# Properties predicted by machine learning (not first-principles results)

With ML-r2SCAN, we obtain for rhombohedral Al2WN4 [R-3] a crystal density of 5.31 g/cm3.

With ML-r2SCAN+rVV10 with HSE06 band edges, we obtain for a Br-on-Se substitution in orthorhombic SiSe2 [Ibam] (growth conditions giving the lowest defect formation energy) (remark: further charges may be stable) a defect formation energy ΔHD,q (q = +1, EF = EV) of 0.16 eV.

With ML-r2SCAN, we obtain for orthorhombic NiOs3Ru3W3 [Pmm2] a Poisson ratio of 0.279.

Calculations on tetragonal ordered NaGa0.5Al0.5Se2 [I-4] with ML-r2SCAN+rVV10 yield a mean atomic volume of 25.7 Å³/atom.